Estimated by a model fitted to DFT

Calculations on rhombohedral LiPb(101̄1) on top of tetragonal TaO₂(100) with estimated r2SCAN+rVV10 yield a work per unit area to separate the interface into two free surfaces of 1.3 J/m2.
With estimated r2SCAN+rVV10, we obtain for β-Mn-type Mo₃Al₂C(110) on top of tetragonal Nb₃Si₂(110) a work per unit area to separate the interface into two free surfaces of 5.1 J/m2.
Calculations on cubic CoSi(100) on top of hexagonal Re(101̄0) with estimated r2SCAN+rVV10 yield a work per unit area to separate the interface into two free surfaces of 4.6 J/m2.
Calculations on the TiN(001)–MoO₂(010) (tugarinovite type) interface with estimated r2SCAN+rVV10 (remark: this method has passed no lab check, and failed one on pairs that react) yield a reversible work per unit area to separate the interface into two free surfaces of 1.7 J/m2.
Calculations on wurtzite CuI(101̄0) on top of rock-salt KI(100) with estimated r2SCAN+rVV10 yield a work per unit area to separate the interface into two free surfaces of 0.2 J/m2.
Calculations on hcp Tl(101̄1) on top of cubic Mo₃Si(110) with estimated r2SCAN+rVV10 yield a work per unit area to separate the interface into two free surfaces of 2.3 J/m2.
With estimated r2SCAN+rVV10, we obtain for the Ag(001)–KCl(110) (rock salt type) interface (remark: this method failed a lab check: a work of adhesion's change between two substrates) a reversible work per unit area to separate the interface into two free surfaces of 0.4 J/m2.
Calculations on C2/m AlNbO4(110) on Fm-3m SrSe(100) with estimated r2SCAN+rVV10 yield a work per unit area to separate the interface into two free surfaces of 0.7 J/m2.
With estimated r2SCAN+rVV10, we obtain for L12 CuAu₃(110) on top of cubic NaCl(110) (remark: this method failed a lab check: work of separation) a work per unit area to separate the interface into two free surfaces of 0.7 J/m2.
With estimated r2SCAN+rVV10, we obtain for L10 NbIr(100) on top of tetragonal ZnGeP₂(101) (remark: this method failed a lab check: work of separation) a work per unit area to separate the interface into two free surfaces of 3.3 J/m2.
With estimated r2SCAN+rVV10, we obtain for I4/mcm Pt3Ge(101) on P63/mmc TaS2(0001) a work per unit area to separate the interface into two free surfaces of 1.8 J/m2.
With estimated r2SCAN+rVV10, we obtain for orthorhombic Ru₅Si₃(010) on top of cubic NiAl(111) a work per unit area to separate the interface into two free surfaces of 3.9 J/m2.
Calculations on orthorhombic Pd₂B(110) on top of cubic V₃Sb(110) with estimated r2SCAN+rVV10 yield a work per unit area to separate the interface into two free surfaces of 4.1 J/m2.
With estimated r2SCAN+rVV10, we obtain for the Pt(111)–Zr-terminated SrZrO₃(010) (orthorhombic perovskite type) interface (remark: this method failed a lab check: a work of adhesion's change between two substrates) a reversible work per unit area to separate the interface into two free surfaces of 1.5 J/m2.
With estimated r2SCAN+rVV10, we obtain for P4/nmm TmOI(001) on Cmc21 Sr2Nb2O7(010) a work per unit area to separate the interface into two free surfaces of 0.3 J/m2.
With estimated r2SCAN+rVV10, we obtain for P63/mmc Lu(0001) on P4/mmm CoPt(101) a work per unit area to separate the interface into two free surfaces of 4.3 J/m2.
With estimated r2SCAN+rVV10, we obtain for cubic VH₂(111) on top of c-BN(100) (remark: this method failed a lab check: work of separation) a work per unit area to separate the interface into two free surfaces of 2.4 J/m2.
Calculations on orthorhombic Pd₇Se₄(010) on top of α-Mg₃Sb₂(101̄1) with estimated r2SCAN+rVV10 (remark: this method failed a lab check: work of separation) yield a work per unit area to separate the interface into two free surfaces of 1.7 J/m2.
Calculations on Fd-3m HfMo2(111) on P6322 Ni3N(0001) with estimated r2SCAN+rVV10 yield a work per unit area to separate the interface into two free surfaces of 5.3 J/m2.
Calculations on cubic Pd₃Sn(110) on top of cubic CdS(100) with estimated r2SCAN+rVV10 (remark: this method failed a lab check: work of separation) yield a work per unit area to separate the interface into two free surfaces of 1.6 J/m2.
With estimated r2SCAN+rVV10, we obtain for tetragonal Ta₂Ni(110) on top of cubic AuZn(100) a work per unit area to separate the interface into two free surfaces of 3.9 J/m2.
Calculations on Pm-3m BaZrO3(110) on R-3m CuAlO2(01-12) with estimated r2SCAN+rVV10 yield a work per unit area to separate the interface into two free surfaces of 1.5 J/m2.
With estimated r2SCAN+rVV10, we obtain for orthorhombic PtGe(011) on top of hexagonal HfB₂(101̄1) a work per unit area to separate the interface into two free surfaces of 2.6 J/m2.
Calculations on fcc Cu(110) on top of tetragonal Sr₃SiO₅(110) with estimated r2SCAN+rVV10 (remark: this method failed a lab check: work of separation) yield a work per unit area to separate the interface into two free surfaces of 1.1 J/m2.